formula	space group	theory	result
Ti8Zn9Ga12Ru3	C2/c	ML-r2SCAN, quasi-harmonic to first order	mean linear thermal expansion at 300 K by r2SCAN 12.1 10⁻⁶/K
ZrSn3O8	Immm	ML-r2SCAN meta-GGA	mean linear thermal expansion at 300 K 3.3 ppm/K
SiB12C2	P6_3	ML-r2SCAN meta-GGA	mean linear thermal expansion at 300 K 3.0 ppm/K
Ru7PtO16	Immm	ML-r2SCAN meta-GGA	mean linear thermal expansion at 300 K 4.4 ppm/K
Ba3CrGa2Ge5	Cmcm	ML-r2SCAN, quasi-harmonic to first order	mean linear thermal expansion at 300 K by r2SCAN 18.0 10⁻⁶/K
Y3Mn2Te	Fm-3m	ML-r2SCAN, quasi-harmonic to first order	mean linear thermal expansion at 300 K by r2SCAN 14.7 10⁻⁶/K
Cu3Sb	P6_3/mmc	ML-r2SCAN, quasi-harmonic to first order	mean linear thermal expansion at 300 K by r2SCAN 21.9 10⁻⁶/K
Y3CAs	Pm-3m	ML-r2SCAN, quasi-harmonic to first order	mean linear thermal expansion at 300 K by r2SCAN 10.7 10⁻⁶/K
Cs2GaSb3N4O9	P-4m2	ML-r2SCAN, quasi-harmonic to first order	mean linear thermal expansion at 300 K by r2SCAN 18.2 10⁻⁶/K
SrTiO3	R-3	ML-r2SCAN meta-GGA	mean linear thermal expansion at 300 K 9.2 ppm/K
WCrAlGe	F-43m	ML-r2SCAN, quasi-harmonic to first order	mean linear thermal expansion at 300 K by r2SCAN 11.6 10⁻⁶/K
Sr4VO6	R-3c	ML-r2SCAN meta-GGA	mean linear thermal expansion at 300 K 13.4 ppm/K
CeIrSi3	I4mm	ML-r2SCAN meta-GGA	mean linear thermal expansion at 300 K 8.8 ppm/K
Ca8Mg5AlSn6Au14	P1	ML-r2SCAN, quasi-harmonic to first order	mean linear thermal expansion at 300 K by r2SCAN 16.0 10⁻⁶/K
CaMgSi	F-43m	ML-r2SCAN, quasi-harmonic to first order	mean linear thermal expansion at 300 K by r2SCAN 13.0 10⁻⁶/K
Rh2GeSb	Pmn21	ML-r2SCAN, quasi-harmonic to first order	mean linear thermal expansion at 300 K by r2SCAN 9.5 10⁻⁶/K
FePTe	P2_1/c	ML-r2SCAN, quasi-harmonic to first order	mean linear thermal expansion at 300 K by r2SCAN 8.3 10⁻⁶/K
HfAs3O6	R-3	ML-r2SCAN, quasi-harmonic to first order	mean linear thermal expansion at 300 K by r2SCAN 11.0 10⁻⁶/K
Rb2Ni2CoS4	Fmmm	ML-r2SCAN meta-GGA	mean linear thermal expansion at 300 K 19.4 ppm/K
Os11IrGa12	P1	ML-r2SCAN, quasi-harmonic to first order	mean linear thermal expansion at 300 K by r2SCAN 7.0 10⁻⁶/K
ThGa4O8	C2/c	ML-r2SCAN, quasi-harmonic to first order	mean linear thermal expansion at 300 K by r2SCAN 3.7 10⁻⁶/K
HoMnAl	Imma	ML-r2SCAN, quasi-harmonic to first order	mean linear thermal expansion at 300 K by r2SCAN 12.7 10⁻⁶/K
SrAlF5	P2_1/c	ML-r2SCAN, quasi-harmonic to first order	mean linear thermal expansion at 300 K by r2SCAN 16.3 10⁻⁶/K
Co4Ga	P2_13	ML-r2SCAN, quasi-harmonic to first order	mean linear thermal expansion at 300 K by r2SCAN 13.7 10⁻⁶/K
LiTi3N4	R-3m	ML-r2SCAN, quasi-harmonic to first order	mean linear thermal expansion at 300 K by r2SCAN 11.9 10⁻⁶/K
Ti6Al12Zn4Os7	P-6m2	ML-r2SCAN, quasi-harmonic to first order	mean linear thermal expansion at 300 K by r2SCAN 8.6 10⁻⁶/K
CrGe	P2_13	ML-r2SCAN meta-GGA	mean linear thermal expansion at 300 K 23.0 ppm/K
Ni2MnGe	P4/mmm	ML-r2SCAN meta-GGA	mean linear thermal expansion at 300 K 14.7 ppm/K
Ti4CrCu3Pt6W2	P1	ML-r2SCAN, quasi-harmonic to first order	mean linear thermal expansion at 300 K by r2SCAN 8.6 10⁻⁶/K
Bi2MoO6	P2/c	ML-r2SCAN, quasi-harmonic to first order	mean linear thermal expansion at 300 K by r2SCAN 12.1 10⁻⁶/K
Co3SrCd2	P3_212	ML-r2SCAN, quasi-harmonic to first order	mean linear thermal expansion at 300 K by r2SCAN 15.5 10⁻⁶/K
Tl3Cr9W2O24	P2_1	ML-r2SCAN+rVV10	mean linear thermal expansion at 300 K 6.9 ppm/K